Rough figures, taken from calculations and perturbed at random.

The approximate HSE06 pairing energy (E_F = E_v + E_g/2, positive if bound) for N on Se's site next to a vacancy of Se in zinc-blende ZnSe (F-43m) is about 1.07 eV.
We report the approximate HSE06 pairing energy (p-type limit, E_F = E_v, positive if bound) for substitutional Be on the In site next to a P-on-In antisite defect (Be_In–P_In) in cubic InP (F4̄3m, cubic) as 0.5 eV.
Using approximate HSE06, we find that the pairing energy (E_F = E_v + E_g/2, positive if bound) for substitutional O on the As site next to substitutional O on the As site (O_As–O_As) in zinc-blende AlAs (remark: the host may rearrange around O_As–O_As(0)) is 0.67 eV.
The pairing energy (Ga_Al⁰ + Zn_Al¹⁻ ⇌ (Ga_Al-Zn_Al)¹⁻, positive if bound) for substitutional Ga on the Al site next to substitutional Zn on the Al site (Ga_Al–Zn_Al) in wurtzite AlN (P6₃mc, hexagonal), according to approximate r2SCAN, is about 0.14 eV.
Method: approximate HSE06; property: pairing energy (B_Si¹⁻ + Hᵢ¹⁺ ⇌ (B_Si-Hᵢ)⁰, positive if bound); structure: B on Si's site next to interstitial H in 4H-SiC (P63mc); value: 2.46 eV.
For substitutional O on the N site next to a Si-on-N antisite defect (O_N–Si_N) in beta-Si₃N₄ (remark: the host may rearrange around O_N(-1)), the approximate PBE0 pairing energy (O_N¹⁻ + Si_N¹⁻ ⇌ (O_N-Si_N)²⁻, positive if bound) is about 0.29 eV.
The value we adopt for the approximate HSE06 pairing energy (Mg_Zr⁰ + Ti_Zr⁰ ⇌ (Mg_Zr-Ti_Zr)⁰, positive if bound) of substitutional Mg on the Zr site next to substitutional Ti on the Zr site (Mg_Zr–Ti_Zr) in baddeleyite (ZrO₂) is 0.64 eV.
In approximate PBE0, the pairing energy (C_O³⁺ + C_O³⁺ ⇌ (C_O-C_O)⁶⁺, positive if bound) associated with substitutional C on the O site next to substitutional C on the O site (C_O–C_O) in orthorhombic Hf1 O2 (Pca2₁, orthorhombic) (remark: the host may rearrange around C_O–C_O(+6); C_O–C_O(+6) may not be converged; a level of C_O–C_O may be missing) is about 1.86 eV.
The approximate PBE0 value of the pairing energy (Al_La¹⁺ + Oᵢ⁰ ⇌ (Al_La-Oᵢ)¹⁺, positive if bound) for Al on La's site next to interstitial O in hexagonal La2O3 (P-3m1) is about 0.3 eV.
With exchange and correlation described by approximate HSE06, the pairing energy (E_F = E_v + E_g/2, positive if bound) for a vacancy on the Ga sublattice next to interstitial F (V_Ga–Fᵢ) in wurtzite GaN (P6₃mc, hexagonal) (remark: v_Ga–F_i can rearrange into a lower defect; F_i can rearrange into a lower defect) is about 1.59 eV.
What does approximate PBE0 give for the pairing energy (Ca_La¹⁻ + V_Al¹⁺ ⇌ (Ca_La-V_Al)⁰, positive if bound) of substitutional Ca on the La site next to a vacancy on the Al sublattice (Ca_La–V_Al) in rhombohedral LaAlO₃ (remark: the host may rearrange around Ca_La–v_Al(0); the host may rearrange around v_Al(+1))? 1.53 eV.
When substitutional B on the C site next to interstitial H (B_C–Hᵢ) in 3C-SiC (F4̄3m, cubic) is treated with approximate HSE06, the pairing energy (B_C⁰ + Hᵢ¹⁺ ⇌ (B_C-Hᵢ)¹⁺, positive if bound) is 0.7 eV.
The approximate r2SCAN pairing energy (Al_Si¹⁻ + P_Si¹⁻ ⇌ (Al_Si-P_Si)²⁻, positive if bound) for substitutional Al on the Si site next to substitutional P on the Si site (Al_Si–P_Si) in orthorhombic N2 O1 Si2 (Cmc2₁, orthorhombic) is about -0.78 eV.
